Output of a DFT surrogate for known or invented materials:

With ML-hybrid DFT (HSE06), we obtain for Ba4VAlO8 [Imm2] a largest atom-resolved magnetic moment of 0.91 μ_B.
With ML-r2SCAN+rVV10, we obtain for Gd3Y3Hf2Ag6Te16 [R-3m] a second-order elastic constant C11 of 80 GPa.
With ML-DFT (r2SCAN), we obtain for ZrNbMoRu [F-43m] a λ_dip (reflectance) of 500 nm.
With ML-r2SCAN with HSE06 band edges, we obtain for interstitial H in MgHgTe2 [P21] (in the growth that favours it most) (remark: further charges may be stable) an E_f(q = 0, EF = E_VBM) of 2.08 eV.